Machine-learning estimates, not calculations

1. hexagonal La2O3 (space group P-3m1), Co_i-O_La pair: estimated DFT-HSE06 binding energy (positive if they attract) (O_La(-4) + Co_i(0) → O_La–Co_i(-4)) 2.2 eV
2. HfZrO4 (space group Pc), Al on Hf's site next to Be on Zr's site, an ordered alloy: ML-predicted DFT-HSE06 (remark: shallow levels aren't counted) transition level above valence band (-1/-3) 1.77 eV
3. 2H-WS2, In_W-Ge_W pair: ML-predicted DFT-HSE06 (remark: shallow levels aren't counted) transition level above valence band (-2/-3) 1.06 eV
4. GaN, Si_N-B_Ga pair: ML-predicted DFT-HSE06 (remark: shallow levels aren't counted) transition level above valence band (+1/0) 1.29 eV